Machine-learning estimates, not calculations

4H-silicon carbide, sulfur–lithium complex (S(C)–Li(i)) by ML-HSE06 (remark: shallow levels aren't counted) -> (+3/+1) transition level above the valence band 1.7 eV
carbon (C) [Fd-3m], rhenium–sulfur complex (Re(C)–S(C)) by ML-HSE06 -> pairing energy for neutral pair from neutral constituents (positive if bound) 3.08 eV
cubic BAs [F-43m], Ca on B's site next to In on B's site by ML-HSE06 -> pairing energy for (Ca(B)–In(B))′ formed from Ca(B)′ + In(B)^× (positive if bound) -0.03 eV
2H-molybdenum disulfide, silicon–tungsten complex (Si(Mo)–W(Mo)) by ML-HSE06 -> pairing energy for neutral pair from neutral constituents (positive if bound) -0.17 eV
CuAu-I ordered InGaAs2 [P-4m2], vacancy of Ga next to interstitial vanadium (V, which isn't a vacancy), an ordered alloy by surrogate HSE06 -> pairing energy for neutral pair from neutral constituents (positive if bound) 3.79 eV
tantalum (Ta) [Im-3m], vacancy-assisted diffusion of substitutional oxygen on tantalum sites, bcc by ML-r2SCAN -> migration barrier 1 eV
alumina (Al2O3) [R-3c], selenium interstitial migration, corundum, q = +2 by ML-predicted HSE06 -> migration barrier 2.45 eV
germanium dioxide (GeO2) [P3_121], arsenic interstitial migration, α-quartz, q = +1 by estimated r2SCAN -> migration barrier 0.98 eV
monoclinic zirconia, chlorine–nitrogen complex (Cl(O)–N(i)) by estimated HSE06 -> pairing energy for (Cl(O)–N(i))^× formed from Cl(O)^• + N(i)′ (positive if bound) 0.48 eV
zinc-blende CdTe [F-43m], La on Cd's site next to a vacancy of Te by ML-estimated HSE06 -> pairing energy for (La(Cd)–V(Te))^••• formed from La(Cd)^• + V(Te)^•• (positive if bound) -0.43 eV
2H-tungsten disulfide, carbon–beryllium complex (C(W)–Be(i)) by surrogate HSE06 -> pairing energy for Fermi energy at mid-gap (positive if bound) 3.09 eV
gallium nitride (GaN), phosphorus–copper complex (P(Ga)–Cu(i)) by estimated HSE06 -> pairing energy for neutral pair from neutral constituents (positive if bound) 1.78 eV
gallium arsenide (GaAs), boron dopant on a gallium site next to the vanadium interstitial by ML-HSE06 (remark: shallow levels aren't counted) -> (+1/0) donor level above the valence band 1.08 eV
diamond cubic Si [Fd-3m], interstitial O next to interstitial O by ML-estimated HSE06 -> pairing energy for (O(i)–O(i))^× formed from O(i)^× + O(i)^× (positive if bound) 0.64 eV
α-quartz SiO2 [P3221], Na on Si's site next to S on O's site by estimated HSE06 -> pairing energy for (Na(Si)–S(O))′ formed from Na(Si)′ + S(O)^× (positive if bound) 4.19 eV
monoclinic gallium oxide, vacancy–copper complex (V(Ga)–Cu(i)) by estimated HSE06 (remark: shallow levels aren't counted) -> (0/-1) acceptor level above the valence band 1.97 eV
wurtzite beryllium oxide [P6_3mc], gallium–iron complex (Ga(Be)–Fe(i)) by ML-HSE06 (remark: shallow levels aren't counted) -> (+3/+2) triple donor level above the valence band 2.71 eV
h-boron nitride, silicon–yttrium complex (Si(N)–Y(B)) by estimated HSE06 -> pairing energy for neutral pair from neutral constituents (positive if bound) 1.28 eV
MgO [Fm-3m], interstitial Be next to interstitial Cu by ML-HSE06 (remark: shallow levels aren't counted) -> (+3/+1) transition level above the valence band 4.52 eV
zinc-blende SiGe [F-43m], gold–phosphorus complex (Au(Si)–P(Ge)), long-range-ordered alloy by estimated HSE06 -> pairing energy for neutral pair from neutral constituents (positive if bound) 1.58 eV
monoclinic hafnium oxide [P2_1/c], silver–iron complex (Ag(Hf)–Fe(Hf)) by estimated HSE06 -> pairing energy for (Ag(Hf)–Fe(Hf))′′ formed from Ag(Hf)′ + Fe(Hf)′ (positive if bound) 0.36 eV
HZO (HfZrO4) [Pc], lanthanum–sodium complex (La(Zr)–Na(Zr)), long-range-ordered alloy by ML-predicted HSE06 -> pairing energy for (La(Zr)–Na(Zr))′ formed from La(Zr)′ + Na(Zr)^× (positive if bound) 0.59 eV
germanium (Ge), nitrogen–lithium complex (N(Ge)–Li(i)) by surrogate HSE06 -> pairing energy for Fermi energy at the valence band edge (positive if bound) 0.3 eV
A-lanthanum oxide, gallium–phosphorus complex (Ga(La)–P(O)) by ML-estimated HSE06 -> pairing energy for Fermi energy at mid-gap (positive if bound) 1.41 eV
titanium dioxide (TiO2) [P4_2/mnm], phosphorus interstitial migration, rutile, q = -1 by ML-r2SCAN -> migration barrier 1.21 eV
tin monoxide (SnO) [P4/nmm], arsenic interstitial migration, tetragonal, q = +5 by ML-predicted r2SCAN -> migration barrier 1.43 eV
beta-silicon nitride [P6_3/m], boron–iron complex (B(Si)–Fe(i)) by ML-predicted HSE06 -> pairing energy for (B(Si)–Fe(i))′ formed from B(Si)′ + Fe(i)^× (positive if bound) 0.48 eV
indium phosphide (InP), aluminum interstitial migration, q = +1 by surrogate r2SCAN -> migration barrier 1.2 eV
fluorite calcium fluoride, gallium–niobium complex (Ga(Ca)–Nb(Ca)) by surrogate HSE06 (remark: shallow levels aren't counted) -> (-1/-2) double acceptor level above the valence band 8.68 eV
HfSiO4 [I41/amd], Na on Hf's site next to P on Si's site by estimated HSE06 (remark: shallow levels aren't counted) -> (0/-2) transition level above the valence band 1.34 eV
cubic yttrium oxide [Ia-3], beryllium–nitrogen complex (Be(Y)–N(i)) by ML-estimated HSE06 (remark: shallow levels aren't counted) -> (+3/+2) triple donor level above the valence band 0.49 eV
indium oxide (In2O3) [Ia-3], tantalum interstitial migration, bixbyite, q = +2 by ML-predicted r2SCAN -> migration barrier 1.73 eV